C10H12O8 (#2) by ML-r²SCAN → mean lattice thermal conductivity with one isotope of each element at 300 K by the Boltzmann equation in r2SCAN 1.75 W/(m K)
intermetallic La6InAg (#139) by ML-r²SCAN → plasma frequency 2.75 eV
Ca3YHf2SiN6 (#12) by ML-r²SCAN → energy of formation -1.59 eV per atom
a-SiO2/a-HfO2 interface with RbO_x interlayer (Rb dose 10.9×10¹⁴ cm⁻²) by ML-r²SCAN (remark: a learned potential made the glass; this method failed a lab check; the HfO2 is largely crystalline) → threshold shift -2.192 V
Bi3SbO7 (#20) by ML-GW (G0W0@r²SCAN) → predicted band gap 3.38 eV
Rb2MgSnCl6 (Fm-3m), (110) surface, from the bulk band edges by ML-HSE06 → ionization potential 6.58 eV
RbBaSbO4 (#62) by ML-r²SCAN → bulk modulus 47.8 GPa
(010)-oriented C7H6N2S3 surface (#14) by ML-r²SCAN → ionization potential 4.99 eV
Ge36Se51Ga13 glass by ML-r²SCAN+D3 (remark: a learned potential made the glass) → formation energy -0.27 eV/atom
Li3Ba2PN4 (C2/c) by ML-r²SCAN → static permittivity 19.5
junction between PbGeO3 and NaSbO3, strained to SrHfO3 (001) by an ML model of a dielectric-dependent hybrid + spin-orbit coupling (remark: this method failed a lab check) → hole barrier from the first layer into the second 1.28 eV
PbB5O7F3 (#36), neutral missing boron atom (v_B), B-rich regime by ML-r²SCAN → defect formation energy 9.76 eV